Predictions of a model fitted to DFT for real and hypothetical materials.

At the ML-r²SCAN level, Ti3Al2Bi4Au10 in P4/mmm shows a product of resistivity and mean free path of 17 ×10⁻¹⁶ Ω m².